A fitted model's guesses for real and hypothetical materials

Task: estimate the ML-r²SCAN result for thulium silver tungsten oxide (TmAgW2O8) (Cmmm).
Answer: crystal density 8.3 g/cm³

Q: What does ML-r²SCAN+U give for Ga4CuTeO6 (P-1)?
A: The estimated minimum direct band gap is 1.2 eV.

Q: What does ML-r²SCAN give for barium iridium silicide (BaIr4Si12) (Im-3)?
A: The estimated band-gap energy (incl. SOC) is 0.0 eV.

Q: What does ML-r²SCAN with HSE06 band edges give for a PdSn4 contact to Si(110) (remark: this method failed a lab check)?
A: The E_F − E_v at the interface is 0.4 eV.